A machine-learned model estimated all of the following values to approximate the stated functional; they are not calculations or measurements. Some random noise has been added.

Checked the estimated r2SCAN meta-GGA dopant segregation energy (best interface site relative to the semiconductor interior, negative if the interface is preferred) for the amorphous Lu0.8Ti0.2O1.6/Si (001) heterointerface hosting the sulfur interstitial (remark: an idealized interface; a learned potential made the glass) and got -1.8 eV.
[estimated HSE06 hybrid DFT] The complex binding energy for neutral pair from neutral constituents (positive means attraction) for a nearest-neighbor As_N–Zr_B pair in h-boron nitride (P6₃/mmc) is 1.5 eV.
The estimated HSE06 hybrid DFT functional places the association energy (energy released on pairing) for neutral pair from neutral constituents for the W–Co complex (W_Si–Coᵢ) in diamond cubic silicon at about 1.1 eV.
Method: estimated HSE06 hybrid DFT; property: E_bind (neutral defects, > 0 is attractive); structure: a Ru–Ga defect pair (Ru_Si–Ga_Si) in silicon; value: 0.3 eV.
Applied to Zr5Ge3 on Si (001) with a single aluminum atom replacing Si at the interface (remark: an idealized interface), estimated r2SCAN meta-GGA gives the interface segregation energy as -2.0 eV.
With the estimated r2SCAN meta-GGA functional, the segregation energy for the cobalt interstitial at the interface between HfGe (FeB type) and Si (001) (remark: an idealized interface) works out to -2.7 eV.
Q: What is the estimated r2SCAN meta-GGA segregation energy (best interface site versus semiconductor bulk, negative values favour pile-up) for an interstitial molybdenum atom at the buried interface of amorphous La0.6Al0.4O1.5-covered Ge (001) (remark: an idealized interface; a learned potential made the glass)? A: -3.1 eV.
With estimated r2SCAN meta-GGA, the segregation energy for an extra titanium atom between lattice sites where ScNiSi (relaxed from COD 1523283) meets Si (111) (remark: an idealized interface) is -0.3 eV.
The short answer is that the estimated r2SCAN+rVV10 film-substrate work of separation (including relaxation, with the impurity remaining on the surface where it is more stable) for the Ta (110)-on-rhombohedral trifluoride-type AlF3 (01-12) interface carrying a sheet density of 4.2e14 sulfur atoms per cm² (remark: this method failed a lab check: a work of adhesion's change between two substrates) is 0.9 J/m².
Estimated r2SCAN meta-GGA puts the energy of segregation (dopant at the optimal interface site minus dopant in the semiconductor) for interstitial nitrogen at an interface site in the ZrGe (FeB type)/Si (111) stack (remark: an idealized interface) at -1.63 eV.
For the segregation energy (energy change on moving the dopant from inside the semiconductor to its most stable interface site) for interstitial tungsten sitting between the LaGe film and the SiGe (001) surface (remark: an idealized interface), the estimated r2SCAN meta-GGA value is -1.9 eV.
